Rough figures, taken from calculations and perturbed at random

| crystal | space group | system | method | remark | result |
|---|---|---|---|---|---|
| monoclinic ZrO2 | P21/c | Ge on Zr's site next to Nb on Zr's site | approximate hybrid DFT (HSE06) | - | (2+/+) double donor level below the conduction band 5.07 eV |
| monoclinic ordered Hf<sub>0.5</sub>Zr<sub>0.5</sub>O<sub>2</sub> | Pc | vacancy-tantalum pair (Vac<sub>O</sub>–Ta<sub>Hf</sub>), alloy in an ordered configuration | approximate hybrid DFT (HSE06) | - | binding energy E<sub>b</sub> for Ta<sub>Hf</sub><sup>+</sup> + Vac<sub>O</sub><sup>2+</sup> -> (Ta<sub>Hf</sub>-Vac<sub>O</sub>)<sup>3+</sup> (energy released on pairing) -0.08 eV |
| alpha-Al2O3 | R-3c | Fe on Al's site | approximate hybrid DFT (HSE06) | - | (2+/+) double donor level above the valence band 0.56 eV |
| diamond cubic silicon | Fd-3m | tin-sulfur pair (Sn<sub>Si</sub>–S<sub>Si</sub>) | approximate hybrid DFT (HSE06) | - | binding energy E<sub>b</sub> for neutral defects (energy released on pairing) 1.12 eV |
| 4H-silicon carbide | P6<sub>3</sub>mc | boron replacing silicon (B<sub>Si</sub>) | approximate hybrid DFT (HSE06) | - | (0/-) acceptor level above the valence band -0.01 eV |
| low quartz (silica) | - | carbon-boron pair (C<sub>Si</sub>–B<sub>Si</sub>) | approximate hybrid DFT (HSE06) | - | binding energy E<sub>b</sub> for B<sub>Si</sub><sup>-</sup> + C<sub>Si</sub><sup>0</sup> -> (B<sub>Si</sub>-C<sub>Si</sub>)<sup>-</sup> (energy released on pairing) 0.29 eV |
| cubic calcium fluoride | - | lanthanum-lanthanum pair (La<sub>Ca</sub>–La<sub>Ca</sub>) | approximate hybrid DFT (HSE06) | the host may rearrange around La_Ca–La_Ca(-2); the host may rearrange around La_Ca(-2); some electrons of La_Ca(-2) may be the host's own; a lower state of La_Ca(-2) may be missing | binding energy E<sub>b</sub> for n-type limit, E<sub>F</sub> = E<sub>c</sub> (energy released on pairing) 0.39 eV |
| monoclinic hafnium oxide | P2<sub>1</sub>/c | yttrium-indium pair (Y<sub>Hf</sub>–In<sub>Hf</sub>) | approximate hybrid DFT (HSE06) | - | binding energy E<sub>b</sub> for E<sub>F</sub> = E<sub>v</sub> + E<sub>g</sub>/2 (energy released on pairing) -0.05 eV |